A fitted model's guesses for possibly hypothetical materials (not first-principles results).

When a titanium diantimonide (110) (I4/mcm) contact on Bi2Te2S(0001) (R-3m) is calculated with ML-r2SCAN+rVV10 with HSE06 band edges (remark: this method failed a lab check), the Schottky barrier Φ_n is -0.62 eV.

When Cmcm ZrSi2(001) on P42/mnm GeO2(100) is calculated with ML-r2SCAN+rVV10 with HSE06 band edges (remark: this method failed a lab check), the Schottky barrier Φ_n is -0.11 eV.

We ran ML-r2SCAN+rVV10 with HSE06 band edges on a molybdenum disilicide (101) (I4/mmm) contact on lead(II) oxide (100) (Pbcm) (remark: this method failed a lab check) and found that its Schottky barrier Φ_n is 1.51 eV.

When P63/mmc Ti(0001) on F-43m InP(110) is calculated with ML-r2SCAN+rVV10 with HSE06 band edges (remark: this method failed a lab check), the Schottky barrier Φ_n is 0.28 eV.

When a Ta2Te3(20-1) (C2/m) contact on gallium phosphide (110) (F-43m) is calculated with ML-r2SCAN+rVV10 with HSE06 band edges (remark: this method failed a lab check), the Schottky barrier Φ_n is 1.34 eV.

When a CuMnAs(100) (P4/nmm) contact on germanium dioxide (100) (P4_2/mnm), fit 2 is calculated with ML-r2SCAN+rVV10 with HSE06 band edges (remark: this method failed a lab check), the Schottky barrier Φ_n is -0.03 eV.

We ran ML-r2SCAN+rVV10 with HSE06 band edges on a copper(110) (Fm-3m) contact on Bi2In4S9(001) (P2_1/m) (remark: this method failed a lab check) and found that its Schottky barrier Φ_n is 0.49 eV.

When P63/mmc AlTi4N3(0001) on P63/mmc MoTe2(0001) is calculated with ML-r2SCAN+rVV10 with HSE06 band edges (remark: this method failed a lab check), the Schottky barrier Φ_n is 0.36 eV.